Machine-learning estimates for known or invented materials:

Compound & Space group & Functional & Remark & ω$_{max}$(Γ) [cm-1] \\
\hline
SrCuAuP & P4/nmm & ML-r²SCAN & without LO-TO splitting & 279 \\
Sr$_2$DyOsO$_6$ & C2/m & ML-r²SCAN & without LO-TO splitting & 794 \\
LaZn$_3$AlGe$_3$O$_{12}$ & R$\bar{3}$ & ML-HSE & without LO-TO splitting & 799 \\
Pd2CuIn & P4/mmm & ML-r²SCAN & without LO-TO splitting & 204 \\
Ge$_2$TeS$_6$ & P1 & ML-r2SCAN+rVV10 & without LO-TO splitting & 430 \\
platinum monobismuthide & P6$_3$/mmc & ML-r²SCAN & without LO-TO splitting & 152 \\
lead diselenide & R3m & ML-HSE06+D3 & without LO-TO splitting & 214 \\
ZnCa2Sn & Fm-3m & ML-r²SCAN & without LO-TO splitting & 190 \\